Estimated by a model fitted to DFT

Crystal & Symmetry & System & Theory & Result \\
\hline
AlAs & F-43m & vanadium migration by the interstitial mechanism, zinc-blende, charge +3 & ML-estimated DFT (r2SCAN) & migration barrier 1.5 eV \\
silicon & - & substitutional Pd on the Si sublattice diffusing with a Si vacancy [-2] & ML-estimated r2SCAN & rate-limiting migration barrier 1.41 eV \\
ZrSiO4 & - & interstitial C atoms in charge state -2, zircon-type & surrogate r2SCAN & migration enthalpy 1.48 eV \\
rock-salt MgO & - & interstitial C atom, q = -2 & estimated r2SCAN & diffusion barrier 2.13 eV \\
cubic BN & - & interstitial Ru atoms with charge 0 & ML-estimated HSE06 & migration enthalpy 1.89 eV \\
TiSi2 & - & interstitial O atom, C54 & estimated r2SCAN & long-range migration barrier 1.05 eV \\
HfO2 & - & mobile interstitial P [+1], monoclinic & surrogate r2SCAN & migration barrier 2.31 eV \\
SiO2 & P3221 & interstitial Ag, q = +2, α-quartz & ML-estimated HSE06 & migration barrier 0.16 eV \\
SiC & P63mc & La on the Si site paired with a Si vacancy with charge +3, 4H & ML-r2SCAN & migration barrier 5.36 eV \\
ZrO2 & P21/c & Ti migration by the interstitial mechanism, monoclinic, charge +3 & ML-r2SCAN & migration barrier 2.41 eV \\
SnO & P4/nmm & Sb migration by the interstitial mechanism, tetragonal, charge -1 & surrogate r2SCAN & migration barrier 0.75 eV \\
YOF & R-3m & vacancy-mediated Nb_Y (V_Y partner), q = -1, rhombohedral & ML-predicted HSE06 & hopping barrier for long-range diffusion 3.45 eV \\